Properties predicted by machine learning for real and hypothetical materials:

- KSnPS<sub>4</sub> (space group #4): ML-r2SCAN and r2SCAN+rVV10 low-frequency dielectric constant 16.0
- Fe<sub>2</sub>HfGe<sub>2</sub>(001) surface (space group #139): an ML model of the study of adsorption in HSE06+D4 (starting from r2SCAN's structures) ΔE<sub>ads</sub>(H<sub>2</sub>O) at the HSE06-D4 level -0.95 eV